Estimates, from a fitted model

# ML-estimated band gap [eV]; ML-estimated high-frequency permittivity; ML-estimated point of fusion [K]; ML-estimated formation enthalpy per atom [eV per atom]; ML-estimated low-frequency dielectric constant
ScCuSe0.85S1.15 is 1.56 8.5 1507 -1.40 17.3
CoAgSe2 is 0.42 13.9 1083 -0.29 15.2
Bi2O2S3Sr2 is 1.75 8.2 1323 -1.65 41.8
K0.05Rb0.95Cd4As3 is 0.47 11.8 1014 -0.29 18.6
Ni3Ir2O7 is 0.75 7.7 1539 -1.07 10.8
Ba2As1.17Sb0.83S5 is 1.93 6.0 1135 -1.24 17.5
HoFe0.7Cr0.3O3 is 1.92 4.99 2004 -2.95 23.4
Ta0.08Nb0.92CuN2 is 1.39 13.5 1752 -0.58 25.4